Estimates for ideal, clean interfaces

## I4/mcm TiSb2(101) on R-3m CaCN2(01-12)
ML-estimated r²SCAN+rVV10 results
remark: this method failed a lab check: work of separation
W_sep: 0.86 J m-2

## Pm(0001) (P63/mmc) deposited on 4H SiC(0001)A
ML-estimated r²SCAN+rVV10 results
remark: this method failed a lab check: work of separation
W_sep: 4.33 J m-2

## P-3m1 ZrTe2(0001) on C2/m As2Te3(100)
ML-estimated r²SCAN+rVV10 results
remark: this method failed a lab check: work of separation
W_sep: 0.22 J m-2

## PtGe2(110) (Pnnm) deposited on BaS(100) (Fm-3m)
ML-estimated r²SCAN+rVV10 results
remark: this method failed a lab check: work of separation
W_sep: 0.55 J m-2

## Na(110) on Ti5Si3(10−10) (Mn5Si3 structure)
ML-estimated r²SCAN+rVV10 results
remark: this method has passed no lab check, and failed one on pairs that react
W_sep: 1.25 J m-2

## AuSn4(110) (Ccce) deposited on Rb2HgO2(001) (I4/mmm)
ML-estimated r²SCAN+rVV10 results
remark: this method failed a lab check: work of separation
W_sep: 0.27 J m-2

## Nd(0001) (P63/mmc) deposited on V2B3(111) (Cmcm)
ML-estimated r²SCAN+rVV10 results
W_sep: 3.17 J m-2

## I4/mmm Ba2HfS4(110) on P3m1 CuScS2(11-20)
ML-estimated r²SCAN+rVV10 results
W_sep: 0.83 J m-2

## Pnma CaSnO3(010) on Fd-3m CoAl2O4(100)
ML-estimated r²SCAN+rVV10 results
W_sep: 2.83 J m-2

## TiN(001)/Hf-ended SrHfO3(010) interface
ML-estimated r²SCAN+rVV10 results
remark: this method failed a lab check: a work of adhesion's change between two substrates
W_sep: 2.43 J m-2

## Pb(001) on V-ended VB2(0001) (aluminium diboride structure)
ML-estimated r²SCAN+rVV10 results
remark: this method has passed no lab check, and failed one on pairs that react
W_sep: 2.7 J m-2

## Ti3SiC2(0001) (P63/mmc) deposited on Cu2WS4(001) (I-42m)
ML-estimated r²SCAN+rVV10 results
remark: this method failed a lab check: work of separation
W_sep: 2.71 J m-2